# Neural-network predictions for real and hypothetical materials (not calculations)

Calculations on La4SN (Cmcm) with ML-DFT-r2SCAN yield an opaque-surface solar absorptance α_sol of 43 %.

Calculations on Sr2GaNbO6 (I4/m) (at 300 K) with ML-DFT-r2SCAN yield a κL at 100 nm grain size of 3.5 W/(m K).